Surrogate-model predictions for materials that may not exist

Sr2LaP3S11 (space group Pm, no. 6); ML-r²SCAN shifted to the HSE06 gap; index of refraction along c at a wavelength of 589 nm 2.32
BaMgIn2Bi2S8 (space group P-1, no. 2); ML-r²SCAN+rVV10; estimated SOC-corrected minimum direct gap 1.79 eV
Sr2Ca2TeS4 (space group P-4m2, no. 115); ML-r2SCAN; θD 312 K
BaRh2Zn2 (space group I4/mmm, no. 139); ML-r²SCAN+rVV10; imaginary part of the interband dielectric function at 0.75 eV 29.7
AgAu3Al2 (space group C2/m); ML-r2SCAN; rms band velocity at the Fermi level 9.1 ×10⁵ m/s
RhPtSiAl (space group F-43m, no. 216); ML-r2SCAN; lateral contraction ratio ν 0.427
Ni2Pt3 (space group P-1, no. 2); ML-r2SCAN; magnetic moment 0.578 μB/atom
Ba2BeVI3O4 (space group P-1, no. 2); ML-r2SCAN; stiffness coefficient c13 15 GPa
Im-3m Ta(110) on I4/mmm Ca4Bi2O(001); ML-r²SCAN+rVV10; interface dipole 2.26 eV
BaCuP2O7 (space group R3, no. 146), at 300 K; ML-r2SCAN; heat-capacity-weighted anharmonic linewidth-to-frequency ratio in percent 2.70
KSrCu2BiSe4 (space group R-3m, no. 166); ML-r²SCAN+rVV10; electron mass m* in the basal (ab) plane 0.175 m₀
SrLaCuTe2S (space group Cmcm, no. 63), at 300 K; ML-r²SCAN+rVV10; volumetric heat capacity at constant volume 1.43 MJ/(m³ K)
C9H8FCoSb3O3 (space group Cc, no. 9); ML-r²SCAN+rVV10 shifted to the HSE06 gap; birefringence Δn at long wavelengths 0.149
TiVO4(NO3) (space group R-3c, no. 167); ML-r²SCAN+rVV10 shifted to the HSE06 gap; index of refraction along c at a wavelength of 589 nm 2.17
ZrMoO4 (space group P4/mmm, no. 123); ML-r²SCAN with spin–orbit coupling; conduction band spin-splitting energy 0.0 meV
GdFe3Al9 (space group C2/m, no. 12); ML-r2SCAN; Fermi-level density of states 0.351 per eV per atom
Ca3Ga2N4 (space group Pnna, no. 52); ML-r2SCAN; e⁻ polaron binding energy 62 meV
CaSiS3 (space group C2/m, no. 12); ML-HSE06; αel 15.3 Å³ per formula unit
MgAl2Si2Sn2 (space group C2/m, no. 12); ML-r2SCAN; 700–1350 nm absorption cross section per volume of a sphere in water in the small-particle limit 2.94 μm²/μm³
LaCa2Pd (space group Pnma, no. 62); ML-r2SCAN; imaginary part of the interband dielectric function at 2 eV 10.9
Ga2TeS (space group P3m1, no. 156), silicon substituting for gallium (SiGa), in the growth that favours it most; ML-r²SCAN+rVV10 with HSE06 band edges (remark: further charges may be stable); defect formation energy at the valence band maximum (q = -1) 2.31 eV
In3Fe8SnGe12 (space group P-6m2, no. 187); ML-r2SCAN; atomisation energy per atom 3.84 eV/atom
Tb2TeS2 (space group Immm, no. 71), at 300 K; ML-r²SCAN+rVV10; median phonon group velocity (heat-carrying modes) 2.02 km s⁻¹
SrLaRh (space group Cmcm); ML-r2SCAN; R_min at the reflectivity dip 43.2 %
GaAl(OH)2F4 (space group Imma, no. 74); ML-HSE06; magnetic moment 0.000 μB/atom
Mg5SrN4 (space group Pmmn, no. 59); ML-r2SCAN; stiffness coefficient c12 64 GPa
C8H16O5Pd (space group C2/c, no. 15); ML-r²SCAN with spin–orbit coupling; conduction band spin-splitting energy 0.0 meV
Lu2Mn3MoWO11 (space group Pc, no. 7); ML-r²SCAN+U; atomic volume 11.8 Å^3/atom
Rh8Sn (space group I4/mmm, no. 139); ML-r2SCAN; Fermi-level density of states 1.27 per eV per atom
Mg3TiRh2 (space group Fd-3m, no. 227); ML-r2SCAN; stiffness coefficient c11 164 GPa
Li2Al3AgSb4Te3Br3 (space group Pmc21, no. 26); ML-r²SCAN+rVV10; magnetic moment 0.000 μB/atom
P4mm PbTiO3 (210) grown on Pnma SrCaGe (101); ML-r²SCAN+rVV10 with HSE06 band edges; conduction band offset (PbTiO3 relative to SrCaGe) -0.39 eV